Estimates for ideal, clean interfaces

Be (0001) on top of MgAl₂Se₄ (0001) by ML-r²SCAN+rVV10 (remark: this method failed a lab check: work of separation) → work of separation 0.24 J/m²
Hf₂Te (100) on top of Hf₃Al₃C₅ (0001) by ML-r²SCAN+rVV10 → work of separation 1.99 J/m²
TiB₂ (101̄1) on top of AcH₂ (110) by ML-r²SCAN+rVV10 → work of separation 1.64 J/m²
C-terminated antiperovskite-structured Ti₃AlC (001)–La (001) interface by ML-r²SCAN+rVV10 (remark: this method has passed no lab check, and failed one on pairs that react) → work of separation 2.08 J/m²
YI₃ (0001) on top of ScPO₄ (100) by ML-r²SCAN+rVV10 → work of separation 0.23 J/m²
WB (001) on top of Ni₂Ge (001) by ML-r²SCAN+rVV10 → work of separation 4.21 J/m²
P63/mmc Nb2AlC(0001) on P-4m2 Ga2AsP(100) [zincblende (110)] by ML-r²SCAN+rVV10 (remark: this method failed a lab check: work of separation) → work of separation 3.23 J/m²
Hf₃Si₂ (110) on top of Ge (111) by ML-r²SCAN+rVV10 (remark: this method failed a lab check: work of separation) → work of separation 3.13 J/m²